Q: What does ML-r2SCAN meta-GGA give for a (110) slab of cubic SrLaZnRuO6 (F-43m)?
A: The surface energy is 1.2 J/m².

Task: estimate the ML-r²SCAN+U result for Mg2CoTeO6 (P21/c).
Answer: mean electron mass 0.4 electron masses

Task: estimate the ML-r²SCAN with HSE06's shift result for (TeO2)0.52(HfO2)0.48 glass (remark: a learned potential made the glass; this method failed a lab check).
Answer: estimated Tauc gap 3.8 eV

Task: estimate the ML-r²SCAN with HSE06 band edges result for TiAl2 on H-terminated diamond(001) (remark: this method failed a lab check).
Answer: electron barrier 4.9 eV

Task: estimate the ML-HSE06 hybrid DFT result for trigonal CsZn2AlS4 (P3121).
Answer: estimated band gap 3.8 eV

Q: What does ML-r²SCAN+rVV10 give for (In2O3)0.481(MgO)0.519 glass (remark: a learned potential made the glass)?
A: The density is 5.9 g/cm³.

Task: estimate the ML-r²SCAN+rVV10 result for rhombohedral KNdTe2 (R-3m) (evaluated at temperature T = 300 K).
Answer: isotopically pure lattice thermal conductivity 3.0 W/(m K)

Q: What does ML-r²SCAN with HSE06 band edges give for Zr2Cu on zinc telluride (110) (remark: this method failed a lab check)?
A: The electron barrier is 0.8 eV.

Q: What does ML-r2SCAN meta-GGA give for largely disordered Hf3Ta on amorphous ZrO2 with 7 O/nm² between them (remark: a learned potential made the glass; this method failed a lab check)?
A: The effective work function is 3.5 eV.

Task: estimate the ML-r2SCAN meta-GGA result for non-crystalline Ca51Ti29Al20 (at.%) (remark: a learned potential made the glass; the modulus is about 15% above a fully relaxed glass's).
Answer: Young's modulus 31 GPa

Task: estimate the ML-HSE06 hybrid DFT result for Ca4Al2Sb2Se3 (P63/mmc).
Answer: estimated band gap 1.2 eV

Task: estimate the ML-DD-RSH-CAM with spin-orbit coupling result for orthorhombic La3Bi5O8I4Cl4 (Cmm2).
Answer: estimated band gap 3.0 eV

Task: estimate the ML-r2SCAN meta-GGA result for Pt and Al on each other's sites in orthorhombic Pt5Zn2Al (Pbam) (charge: 0).
Answer: energy to exchange two nearby atoms 1.7 eV

Task: estimate the ML-r2SCAN meta-GGA result for crystalline Zr3WN4 deposited on a-HfSiO4 (remark: a learned potential made the glass).
Answer: unrelaxed work of separation 0.9 J/m²

Q: What does ML-r²SCAN+rVV10 give for a (10-10) slab of trigonal BiSb (P3121)?
A: The ionization potential is 4.5 eV.

Task: estimate the ML-r²SCAN with HSE06 band edges result for germanium substituting for arsenic in rhombohedral GaAlAs2 (R3m) (remark: further charges may be stable).
Answer: transition level above valence band (0/-1) 0.1 eV

Task: estimate the ML-HSE06 hybrid DFT result for rhombohedral CaMgSe2 (R3m).
Answer: electronic permittivity 5.1

Q: What does ML-RPBE give for a (110) slab of cubic Fe3Pd (Fm-3m)?
A: The adsorption energy of H by RPBE is -0.4 eV.

Q: What does ML-r²SCAN+rVV10 with HSE06 band edges give for an oxygen vacancy in tetragonal Li2MoO4 (P-42m) (remark: further charges may be stable)?
A: The transition level above valence band (+1/0) is 3.5 eV.

Q: What does ML-r2SCAN meta-GGA give for AlLu deposited on a-HfO2 (remark: a learned potential made the glass; this method failed a lab check)?
A: The effective work function is 3.3 eV.

Q: What does ML-r2SCAN meta-GGA give for tetragonal Zr5Ga11 (P4mm)?
A: The energy of formation is -0.6 eV per atom.

Task: estimate the ML-r²SCAN+rVV10 result for orthorhombic Ge4TeSe3 (Pmn21).
Answer: hole mass 0.23 m_e

Q: What does ML-r²SCAN+rVV10 give for Nb33Si23N11H33 glass (at.%, density 2.142 g/cm³) (remark: a learned potential made the glass)?
A: The formation energy is -0.3 eV/atom.

Q: What does ML-r2SCAN meta-GGA give for a (011) slab of orthorhombic Pm3Si5 (Fdd2)?
A: The surface energy is 1.0 J/m².

Task: estimate the ML-r²SCAN+rVV10 with HSE06 band edges result for the cubic scandium nitride (100)/tetragonal thorium oxytelluride (001) interface.
Answer: valence offset (film less substrate) 0.7 eV

Q: What does ML-r2SCAN meta-GGA give for VNi2 on germanium(111)?
A: The interface energy is 0.5 J/m².

Q: What does an ML model of a dielectric-dependent hybrid with spin–orbit coupling give for the PbZr0.75Sn0.25O3–potassium niobate heterointerface (substrate: BaHf0.25Ti0.75O3(001)) (remark: this method failed a lab check)?
A: The hole barrier from the first layer into the second is 0.6 eV.

Q: What does ML-r2SCAN meta-GGA give for Mn-doped Ag at 600 K?
A: The free energy of segregation to grain boundaries is 0.0 eV.

Q: What does ML-PBE0 give for monoclinic Ba2SrNb2F15 (Cm)?
A: The static permittivity is 10.

Task: estimate the ML-rev-vdW-DF2 result for monoclinic K2Rb3Tl5Se9S6 (Cm).
Answer: energy of formation -0.6 eV per atom

Q: What does ML-r2SCAN meta-GGA give for a dilute Mn solute in hexagonal Ru (P63/mmc)?
A: The heat of solution from its element is 0.1 eV.

Task: estimate the ML-HSE06 with spin–orbit coupling result for Al0.125Ga0.875As0.5625Sb0.4375/GaAs0.375P0.625 on ZnSe(001) (remark: this method failed a lab check).
Answer: hole barrier from the first layer into the second 0.7 eV